Learned estimates of DFT results:

Crystal, Symmetry, Method, Refractive index n
CaBe2N2, I4/mcm, ML-r2SCAN, 2.14